Estimated by a model fitted to DFT

formula  functional  remark  work of separation (WoS) [J m⁻²]
Fd-3m Bi2Ru2O7(100)/R-3m B(01-12) junction  ML-estimated r2SCAN+rVV10  this method failed a lab check: work of separation  4.41
Pnma YScO3(100) on Fm-3m KBr(110)  ML-estimated r2SCAN+rVV10  -  0.56
P42/mnm IrO2(101) on Fm-3m Pt(110)  ML-estimated r2SCAN+rVV10  -  2.55
Pm-3m YPt3(110) on Pm-3n Nb3Pt(110)  ML-estimated r2SCAN+rVV10  -  5.2
Pnma TiSi(210)/P-3m1 Ta2C(10-10) junction  ML-estimated r2SCAN+rVV10  -  4.92
Pbcn MgTe2O5(110)/F-43m SiC(110) junction  ML-estimated r2SCAN+rVV10  -  1.7
I4_1/a BaAu2O4(110)/Pnma YAlO3(110) junction  ML-estimated r2SCAN+rVV10  -  1.56
Cmcm Sr2Ta2O7(010)/P-4m2 AlInP2(112) [zincblende (110)] junction  ML-estimated r2SCAN+rVV10  -  1.09
I4/mmm MoSi2(001)/P6_3/mmc MoTe2(0001) junction  ML-estimated r2SCAN+rVV10  this method failed a lab check: work of separation  0.63
P6_3mc Ru7B3(0001)/Cmce Ga(001) junction  ML-estimated r2SCAN+rVV10  -  4.04
Fm-3m NiO(100)/Imma Zn2SnO4(010) [spinel (110)] junction  ML-estimated r2SCAN+rVV10  -  1.64
Fm-3m TaN(100)/Fm-3m ZrO2(111) junction  ML-estimated r2SCAN+rVV10  this method failed a lab check: work of separation  1.74
Fm-3m CaF2(110)/Pnma GdGaO3(001) junction  ML-estimated r2SCAN+rVV10  -  1.55
Pm-3m HfIr3(100)/Fm-3m CaF2(111) junction  ML-estimated r2SCAN+rVV10  this method failed a lab check: work of separation  0.84
I4/mmm NbPd3(112)/R-3m LiCoO2(10-14) junction  ML-estimated r2SCAN+rVV10  this method failed a lab check: work of separation  2.47
Fm-3m InTe(111)/P6_3/mcm Hf5Si3(0001) junction  ML-estimated r2SCAN+rVV10  -  3.05